Output of a DFT surrogate for materials that may not exist.

We ran ML-r2SCAN on Fr₂Hg₂F₇ (francium mercury fluoride) (C2/m) and found that its DOS at the Fermi level is 0.209 per eV per atom.